The following values are all machine-learning estimates of the named functional's results, rather than calculations or measurements. Some random noise has been added.

Here the relaxed interfacial work of separation for the potassium(110)/titanium nitride (110) boundary decorated with N at 0.83 monolayer coverage (remark: this method has passed no lab check, and failed one on pairs that react) is given by surrogate r2SCAN+rVV10 as 1.9 J/m^2.
The surrogate r²SCAN functional places the separation energy per unit area (after relaxation, impurity kept on the side that minimizes the energy) for Al-terminated Ti2AlC(0001) covered first with 0.43 ML of F and then with calcium(111) (remark: not checked against measurements) at about 1.5 J/m^2.
The entry for an overlayer of rhodium(111) on PtCoO2(01-12) with S at 11.6 atoms per nm² at the buried interface (remark: not checked against measurements) records the surrogate r²SCAN work of separation (relaxed, with the impurity staying on whichever surface gives the lower energy) as 0.5 J/m^2.
Going by surrogate r2SCAN+rVV10, the film-substrate work of separation (including relaxation, with the impurity remaining on the surface where it is more stable) for an overlayer of nickel(111) on rutile-type titanium dioxide (101) with Zr at an areal density of 8.0 nm^-2 at the buried interface (remark: this method failed a lab check: a work of adhesion's change between two substrates) should be about 3.46 J/m^2.
Checked the surrogate r2SCAN+rVV10 impurity-modified work of separation for thallium(0001) in contact with tantalum carbide (001) across an interface containing Cl at 5.0 atoms per nm² (remark: this method has passed no lab check, and failed one on pairs that react) and got 0.7 J/m^2.
Surrogate r2SCAN+rVV10 relaxed film-substrate work of separation for an overlayer of palladium(111) on polar orthorhombic hafnia-type zirconia(110) with Mg at 9.4 atoms per nm² at the buried interface (remark: this method failed a lab check: a work of adhesion's change between two substrates): 1.8 J/m^2.
The value we adopt for the surrogate r²SCAN relaxed separation energy per unit area of tin(100) on tungsten monoboride (110) with an amount of P equivalent to 3/4 ML where the two meet (remark: not checked against measurements) is 0.21 J/m^2.
What does surrogate r2SCAN+rVV10 give for the work of separation (relaxed separated slabs minus the joined interface, per unit area, with the impurity on its preferred side) of antimony(0001) deposited over a sheet density of 5.3e14 H atoms per cm² on ruthenium diboride (110) (remark: this method has passed no lab check, and failed one on pairs that react)? 0.86 J/m^2.
The surrogate r²SCAN prediction for the film-substrate work of separation (including relaxation, with the impurity remaining on the surface where it is more stable) of indium(101) bonded to magnesium diboride (10-11) with S impurities at 1.2e15 cm⁻² in between (remark: not checked against measurements) is 1.4 J/m^2.
The table lists the surrogate r²SCAN relaxed separation energy per unit area for the tin(100)/vanadium carbide (001) boundary decorated with 3.9 Al atoms per square nanometre (remark: not checked against measurements) as 1.1 J/m^2.
Question: For the gold(111)/TiO2-terminated strontium titanate (001) boundary decorated with 0.17 ML of Cl (remark: not checked against measurements), what is the relaxed adhesion energy (work per area to split the interface, minimized over which surface keeps the impurity) in surrogate r²SCAN? Answer: about 0.2 J/m^2.
With the surrogate r²SCAN functional, the interfacial work of separation for tin(100) on tungsten carbide-type tantalum nitride (10-10) with 1.3e15 atoms/cm² of Cl trapped beneath the film (remark: not checked against measurements) works out to about 0.52 J/m^2.
For the interface between tantalum(110) and tetragonal zirconia-type hafnium oxide (101) containing H at a dose of 4.5e14 cm^-2 (remark: this method failed a lab check: a work of adhesion's change between two substrates), the surrogate r2SCAN+rVV10 film-substrate work of separation (including relaxation, with the impurity remaining on the surface where it is more stable) is 1.8 J/m^2.
